Estimated by a model fitted to DFT

Formula	Theory	Work of separation [J/m²]
ZrPtGe(101) [Pnma] deposited on Ti3B4(001) [Immm]	ML-predicted r2SCAN+rVV10	3.13